1. RbZn₂(ScO₃)Br₂ [R32]: ML-r2SCAN + SOC SOC-induced conduction-band spin splitting 0 meV